Within ML-r2SCAN+rVV10, Bi6TaO12 (R-3) is found to have a shear modulus G of 29.5 GPa. Within ML-r²SCAN, Lu3Zr4Fe14Ge6P2 (P3) is found to have a shear modulus G of 73 GPa.